Surrogate-model predictions for real and hypothetical materials:

[ML-r²SCAN] non-crystalline Fe0.5W0.02B0.48 (remark: a learned potential made the glass): formation energy = -0.01 eV/atom